# Approximate values from a learned model for possibly hypothetical materials (not calculations)

formula & method & remark & result \\
\hline
CdTe/In$_{0.3125}$Al$_{0.6875}$As$_{0.5}$Sb$_{0.5}$ heterostructure on a (001) CdTe substrate & ML-HSE06 + spin-orbit coupling & this method failed a lab check & VBO (CdTe − In$_{0.3125}$Al$_{0.6875}$As$_{0.5}$Sb$_{0.5}$) -0.45 eV \\
In$_{0.1875}$Al$_{0.8125}$As$_{0.1875}$Sb$_{0.8125}$/Al$_{0.5625}$In$_{0.4375}$Sb heterostructure on a (001) CdTe substrate & ML-HSE06 + spin-orbit coupling & this method failed a lab check & VBO (In$_{0.1875}$Al$_{0.8125}$As$_{0.1875}$Sb$_{0.8125}$ − In$_{0.4375}$Al$_{0.5625}$Sb) -0.05 eV \\
GaSb$_{0.375}$As$_{0.625}$/InP heterostructure on a (001) InP substrate & ML-HSE06 + spin-orbit coupling & this method failed a lab check & VBO (GaAs$_{0.625}$Sb$_{0.375}$ − InP) 0.79 eV \\
Si0.09375Ge0.90625/In0.0625Al0.0625Ga0.875As on Ge(001) & ML-HSE06 + spin-orbit coupling & this method failed a lab check & VBO (Si$_{0.09375}$Ge$_{0.90625}$ − In$_{0.0625}$Al$_{0.0625}$Ga$_{0.875}$As) 0.51 eV \\
GaSb/Ga$_{0.75}$In$_{0.25}$Sb heterostructure on a (110) AlAs$_{0.1875}$Sb$_{0.8125}$ substrate & ML-HSE06 + spin-orbit coupling & this method failed a lab check & VBO (GaSb − In$_{0.25}$Ga$_{0.75}$Sb) -0.12 eV \\
Al$_{0.375}$Ga$_{0.625}$P$_{0.5}$Sb$_{0.5}$/Zn$_{0.3125}$Hg$_{0.6875}$S heterostructure on a (001) InP substrate & ML-HSE06 + spin-orbit coupling & this method failed a lab check & VBO (Al$_{0.375}$Ga$_{0.625}$P$_{0.5}$Sb$_{0.5}$ − Hg$_{0.6875}$Zn$_{0.3125}$S) 0.82 eV \\
InAs/GaP heterostructure on a (001) InP substrate & ML-HSE06 + spin-orbit coupling & this method failed a lab check & VBO (InAs − GaP) 0.22 eV \\
AlAs0.3125P0.6875/GaAs0.625P0.375 on AlP0.75Sb0.25(001) & ML-HSE06 + spin-orbit coupling & this method failed a lab check & VBO (AlAs$_{0.3125}$P$_{0.6875}$ − GaAs$_{0.625}$P$_{0.375}$) -0.69 eV \\
In0.6875Al0.3125P0.8125Sb0.1875/InP on InP(001) & ML-HSE06 + spin-orbit coupling & this method failed a lab check & VBO (In$_{0.6875}$Al$_{0.3125}$P$_{0.8125}$Sb$_{0.1875}$ − InP) 0.28 eV \\
In$_{0.625}$Al$_{0.375}$As$_{0.75}$Sb$_{0.25}$/In$_{0.625}$Al$_{0.375}$As$_{0.8125}$Sb$_{0.1875}$ heterostructure on a (001) AlAs$_{0.125}$Sb$_{0.875}$ substrate & ML-HSE06 + spin-orbit coupling & this method failed a lab check & VBO (In$_{0.625}$Al$_{0.375}$As$_{0.75}$Sb$_{0.25}$ − In$_{0.625}$Al$_{0.375}$As$_{0.8125}$Sb$_{0.1875}$) 0.03 eV \\
MgS$_{0.4375}$Se$_{0.3125}$Te$_{0.25}$/CdTe$_{0.25}$S$_{0.75}$ heterostructure on a (110) MgS$_{0.1875}$Se$_{0.8125}$ substrate & ML-HSE06 + spin-orbit coupling & this method failed a lab check & VBO (MgS$_{0.4375}$Se$_{0.3125}$Te$_{0.25}$ − CdS$_{0.75}$Te$_{0.25}$) -0.48 eV \\
Zn$_{0.125}$Cd$_{0.875}$S$_{0.1875}$Se$_{0.5}$Te$_{0.3125}$/Al$_{0.75}$In$_{0.25}$Sb heterostructure on a (110) InP substrate & ML-HSE06 + spin-orbit coupling & this method failed a lab check & VBO (Zn$_{0.125}$Cd$_{0.875}$S$_{0.1875}$Se$_{0.5}$Te$_{0.3125}$ − In$_{0.25}$Al$_{0.75}$Sb) -1.11 eV \\
Al$_{0.0625}$Ga$_{0.9375}$As$_{0.5625}$Sb$_{0.4375}$/GaSb$_{0.625}$As$_{0.375}$ heterostructure on a (001) InP substrate & ML-HSE06 + spin-orbit coupling & this method failed a lab check & VBO (Al$_{0.0625}$Ga$_{0.9375}$As$_{0.5625}$Sb$_{0.4375}$ − GaAs$_{0.375}$Sb$_{0.625}$) -0.18 eV \\
InN/InP heterostructure on a (110) Al$_{0.25}$Ga$_{0.75}$Sb substrate & ML-HSE06 + spin-orbit coupling & this method failed a lab check & VBO (InN − InP) 0.06 eV \\
Ga$_{0.5625}$In$_{0.4375}$Sb/AlSb heterostructure on a (001) In$_{0.5}$Ga$_{0.5}$Sb substrate & ML-HSE06 + spin-orbit coupling & this method failed a lab check & VBO (In$_{0.4375}$Ga$_{0.5625}$Sb − AlSb) 0.38 eV \\
Ga$_{0.25}$In$_{0.75}$As/AlAs heterostructure on a (001) In$_{0.75}$Al$_{0.25}$As substrate & ML-HSE06 + spin-orbit coupling & this method failed a lab check & VBO (In$_{0.75}$Ga$_{0.25}$As − AlAs) 0.31 eV \\
Si0.78125Ge0.21875/Si0.3125Ge0.6875 on Ge(110) & ML-HSE06 + spin-orbit coupling & this method failed a lab check & VBO (Si$_{0.78125}$Ge$_{0.21875}$ − Si$_{0.3125}$Ge$_{0.6875}$) -0.25 eV \\
Ga$_{0.25}$Al$_{0.75}$P/GaP heterostructure on a (001) AlAs substrate & ML-HSE06 + spin-orbit coupling & this method failed a lab check & VBO (Al$_{0.75}$Ga$_{0.25}$P − GaP) -0.46 eV \\
InP/In$_{0.875}$Al$_{0.125}$As$_{0.5}$P$_{0.5}$ heterostructure on a (001) GaAs substrate & ML-HSE06 + spin-orbit coupling & this method failed a lab check & VBO (InP − In$_{0.875}$Al$_{0.125}$As$_{0.5}$P$_{0.5}$) -0.24 eV \\
GaSb/InP$_{0.875}$As$_{0.125}$ heterostructure on a (001) InP substrate & ML-HSE06 + spin-orbit coupling & this method failed a lab check & VBO (GaSb − InAs$_{0.125}$P$_{0.875}$) 1.19 eV \\
In$_{0.1875}$Ga$_{0.8125}$As$_{0.3125}$Sb$_{0.6875}$/In$_{0.4375}$Al$_{0.4375}$Ga$_{0.125}$P heterostructure on a (001) In$_{0.875}$Al$_{0.125}$As substrate & ML-HSE06 + spin-orbit coupling & this method failed a lab check & VBO (In$_{0.1875}$Ga$_{0.8125}$As$_{0.3125}$Sb$_{0.6875}$ − In$_{0.4375}$Al$_{0.4375}$Ga$_{0.125}$P) 0.83 eV \\
Ge$_{0.53125}$Si$_{0.46875}$/Ga$_{0.5625}$Al$_{0.4375}$As heterostructure on a (001) Ge substrate & ML-HSE06 + spin-orbit coupling & this method failed a lab check & VBO (Si$_{0.46875}$Ge$_{0.53125}$ − Al$_{0.4375}$Ga$_{0.5625}$As) 0.49 eV \\
Ga$_{0.625}$Al$_{0.375}$Sb/ZnTe heterostructure on a (001) AlAs$_{0.3125}$Sb$_{0.6875}$ substrate & ML-HSE06 + spin-orbit coupling & this method failed a lab check & VBO (Al$_{0.375}$Ga$_{0.625}$Sb − ZnTe) 0.67 eV \\
InAs/Ga$_{0.5625}$In$_{0.4375}$P heterostructure on a (001) GaAs substrate & ML-HSE06 + spin-orbit coupling & this method failed a lab check & VBO (InAs − In$_{0.4375}$Ga$_{0.5625}$P) 0.80 eV \\
Ge$_{0.1875}$Si$_{0.8125}$/Si heterostructure on a (110) Si$_{0.75}$Ge$_{0.25}$ substrate & ML-HSE06 + spin-orbit coupling & this method failed a lab check & VBO (Si$_{0.8125}$Ge$_{0.1875}$ − Si) 0.11 eV \\
In$_{0.3125}$Al$_{0.625}$Ga$_{0.0625}$As$_{0.625}$P$_{0.375}$/GaP heterostructure on a (110) In$_{0.6875}$Al$_{0.3125}$Sb substrate & ML-HSE06 + spin-orbit coupling & this method failed a lab check & VBO (In$_{0.3125}$Al$_{0.625}$Ga$_{0.0625}$As$_{0.625}$P$_{0.375}$ − GaP) -0.25 eV \\
InAs0.9375Sb0.0625/GaP0.25Sb0.75 on InAs(001) & ML-HSE06 + spin-orbit coupling & this method failed a lab check & VBO (InAs$_{0.9375}$Sb$_{0.0625}$ − GaP$_{0.25}$Sb$_{0.75}$) -0.43 eV \\
GaSb$_{0.6875}$As$_{0.3125}$/Ga$_{0.6875}$In$_{0.3125}$Sb heterostructure on a (001) GaSb substrate & ML-HSE06 + spin-orbit coupling & this method failed a lab check & VBO (GaAs$_{0.3125}$Sb$_{0.6875}$ − In$_{0.3125}$Ga$_{0.6875}$Sb) -0.15 eV \\
Ga$_{0.75}$In$_{0.25}$As/Ga$_{0.0625}$In$_{0.9375}$P heterostructure on a (001) InP substrate & ML-HSE06 + spin-orbit coupling & this method failed a lab check & VBO (In$_{0.25}$Ga$_{0.75}$As − In$_{0.9375}$Ga$_{0.0625}$P) 0.51 eV \\
In$_{0.3125}$Ga$_{0.6875}$As$_{0.25}$Sb$_{0.75}$/Zn$_{0.1875}$Cd$_{0.8125}$Se$_{0.75}$Te$_{0.25}$ heterostructure on a (001) InAs substrate & ML-HSE06 + spin-orbit coupling & this method failed a lab check & VBO (In$_{0.3125}$Ga$_{0.6875}$As$_{0.25}$Sb$_{0.75}$ − Zn$_{0.1875}$Cd$_{0.8125}$Se$_{0.75}$Te$_{0.25}$) 1.05 eV \\
In$_{0.125}$Al$_{0.375}$Ga$_{0.5}$P/In$_{0.375}$Al$_{0.25}$Ga$_{0.375}$P heterostructure on a (110) InP substrate & ML-HSE06 + spin-orbit coupling & this method failed a lab check & VBO (In$_{0.125}$Al$_{0.375}$Ga$_{0.5}$P − In$_{0.375}$Al$_{0.25}$Ga$_{0.375}$P) 0.03 eV \\
Ga$_{0.875}$In$_{0.125}$P/AlSb$_{0.0625}$As$_{0.9375}$ heterostructure on a (001) InP substrate & ML-HSE06 + spin-orbit coupling & this method failed a lab check & VBO (In$_{0.125}$Ga$_{0.875}$P − AlAs$_{0.9375}$Sb$_{0.0625}$) 0.22 eV \\